Estimates from a network trained on simulations for materials that may not exist.

ML-r2SCAN meta-GGA run on Mg3Ir2Ga (Cmmm, #65) finished: plasma frequency = 5.43 eV
ML-HSE06 hybrid DFT run on amorphous As oxynitride with 17% N (remark: a learned potential made the glass) finished: estimated gap with tail states = 3.46 eV